Surrogate-model predictions for materials that may not exist (not calculations).

a-Si₁₈Y₁₄B₈O₄₁.₃N₁₈.₆ by ML-DFT-r2SCAN (remark: a learned potential made the glass) -> ε(0) 11
amorphous Al40Ti37Sr23 oxide by ML-DFT-r2SCAN (remark: a learned potential made the glass) -> ε(0) 14
amorphous germanium-antimony-tellurium-selenium (15 at.% Ge, 55 at.% Sb, 24 at.% Te and 6 at.% Se) by ML-DFT-r2SCAN (remark: a learned potential made the glass) -> ε(0) 42
amorphous Zr62La38 oxide by ML-DFT-r2SCAN (remark: a learned potential made the glass) -> ε(0) 25
amorphous Hf53La31Ge16 oxide by ML-DFT-r2SCAN (remark: a learned potential made the glass) -> ε(0) 19
a-La₂₃.₉Hf₇.₃Al₆.₁B₃.₂O₄₉.₃N₁₀.₁ by ML-DFT-r2SCAN (remark: a learned potential made the glass) -> ε(0) 22
amorphous Si59Y36La5 oxynitride with 21% N by ML-DFT-r2SCAN (remark: a learned potential made the glass) -> ε(0) 11
amorphous boron-selenium-sulfur (23 at.% B, 59 at.% Se and 18 at.% S) by ML-DFT-r2SCAN (remark: a learned potential made the glass) -> ε(0) 6.6
a-Si₃₃.₅Nb₂.₅O₄₅.₄N₁₈.₆ by ML-DFT-r2SCAN (remark: a learned potential made the glass) -> ε(0) 5.8
a-Al₃₄.₄Si₅.₈La₁.₂O₄₅.₇N₁₂.₉ by ML-DFT-r2SCAN (remark: a learned potential made the glass) -> ε(0) 9
amorphous germanium-antimony-tellurium-sulfur (22 at.% Ge, 13 at.% Sb, 26 at.% Te and 39 at.% S) by ML-DFT-r2SCAN (remark: a learned potential made the glass) -> ε(0) 16
amorphous Si70B30 oxynitride with 15% N by ML-DFT-r2SCAN (remark: a learned potential made the glass) -> ε(0) 4.1
a-Si₂₃.₄P₅.₈Mg₄.₈O₆₆ by ML-DFT-r2SCAN (remark: a learned potential made the glass) -> ε(0) 4.5
a-Ga₁₆.₁In₁₃.₈Hf₈.₄O₆₁.₇ by ML-DFT-r2SCAN (remark: a learned potential made the glass) -> ε(0) 15
amorphous Ge50Si19Te25Se6 by ML-DFT-r2SCAN (remark: a learned potential made the glass) -> ε(0) 20
amorphous hafnium-barium-niobium-selenium (30 at.% Hf, 23 at.% Ba, 15 at.% Nb and 32 at.% Se) by ML-DFT-r2SCAN (remark: a learned potential made the glass) -> ε(0) 17
a-Ge₁₆.₈In₈.₉Hf₇.₅Mg₂.₅O₆₄.₃ by ML-DFT-r2SCAN (remark: a learned potential made the glass) -> ε(0) 12
amorphous Ti86P14 oxynitride with 50% N by ML-DFT-r2SCAN (remark: a learned potential made the glass) -> ε(0) 31
amorphous Zr44Ti38Si18 oxide by ML-DFT-r2SCAN (remark: a learned potential made the glass) -> ε(0) 20
a-La₂₆Hf₁₀Y₉.₆O₁₆.₃N₃₈.₁ by ML-DFT-r2SCAN (remark: a learned potential made the glass) -> ε(0) 26
a-Ge₃Te₃Se₄ by ML-DFT-r2SCAN (remark: a learned potential made the glass) -> ε(0) 14
amorphous Mg15Se63S22 by ML-DFT-r2SCAN (remark: a learned potential made the glass) -> ε(0) 8
a-Ga₂₆.₇Ta₁₃.₈O₂₉.₈N₂₉.₈ by ML-DFT-r2SCAN (remark: a learned potential made the glass) -> ε(0) 17
amorphous Zr54W46 oxide by ML-DFT-r2SCAN (remark: a learned potential made the glass) -> ε(0) 15